## Sc3Mg2Al in C2221
ML-DFT (r2SCAN) results
direction-averaged coefficient of linear thermal expansion (CLTE) at room temperature: 13 ppm/K

## NaSb0.25Ta0.75O3/NaSbO3, pseudomorphic on AgNbO3(001)
an ML model of a dielectric-dependent hybrid + SOC results
remark: this method failed a lab check
CBO (NaSbO3 − NaTa0.75Sb0.25O3): -1.7 eV

## CdPt on an a-ZrO2 substrate
ML-DFT (r2SCAN) results
remark: a learned potential made the glass
work of separation with slabs frozen at the interface geometry: 1.1 J m-2

## Li2SiS3 in Cmc21
ML-r2SCAN+rVV10 results
rigidity modulus: 19 GPa